AsSe3 (Pbcm) by ML-HSE06+D3 -> D_calc 4.58 g/cm3
CrRu2CoN2 (Pmc21) by ML-r2SCAN -> elastic tensor component C44 128.5 GPa